Sr2NiPdGa4 [Amm2]
functional: ML-DFT (r2SCAN)
ε_2 at 1.5 eV excluding the intraband (Drude) term: 17.3

Sc2NiIr [P4/mmm]
functional: ML-DFT (r2SCAN)
ε_2 at 1.5 eV excluding the intraband (Drude) term: 14.1

TiCu3P2 [P-3m1]
functional: ML-r2SCAN+rVV10
ε_2 at 1.5 eV excluding the intraband (Drude) term: 22.6

Y2Te4PtB4 [Fmmm]
functional: ML-DFT (r2SCAN)
ε_2 at 1.5 eV excluding the intraband (Drude) term: 9.3

In3Ga7 [C2/m]
functional: ML-DFT (r2SCAN)
ε_2 at 1.5 eV excluding the intraband (Drude) term: 48.8

Sr5AlInSi2Ag7 [P2/m]
functional: ML-DFT (r2SCAN)
ε_2 at 1.5 eV excluding the intraband (Drude) term: 18.0

Al3W13 [Pm-3m]
functional: ML-DFT (r2SCAN)
ε_2 at 1.5 eV excluding the intraband (Drude) term: 32.7

Ti10Ge3RhAuN2 [I4122]
functional: ML-DFT (r2SCAN)
ε_2 at 1.5 eV excluding the intraband (Drude) term: 26.0